crystal & symmetry & functional & E_form [eV per atom] \\
\hline
In3ScO3 & P31m & ML-r2SCAN & -1.9 \\
Mo3GaSi5 & C2 & ML-r2SCAN & -0.4 \\
Ir3Co4Fe9Ga2ScCa2 & C2/m & ML-r2SCAN & -0.2 \\
Ca6PtSb2 & P-62m & ML-r2SCAN+rVV10 & -0.9 \\
Mo7Se2S28 & P1 & ML-HSE06+D3 & -0.5 \\
Cu(NH3)2CO3 & P21/c & ML-r2SCAN+U & -0.7 \\
BeMo2N2S2 & P-3m1 & ML-HSE06 & -0.8 \\
ordered TlAs0.875P0.125 & I-42d & ML-HSE06 & 0.1 \\
TiGe3Sb5 & P-62m & ML-r2SCAN+rVV10 & 0.0 \\
MnAg2SiSe4 & Immm & ML-r2SCAN & -0.4 \\
Ca2TlCs4SbF12 & R-3 & ML-HSE06 & -3.0 \\
La3Ni6Sn4Ge2 & P4/nmm & ML-r2SCAN & -0.6 \\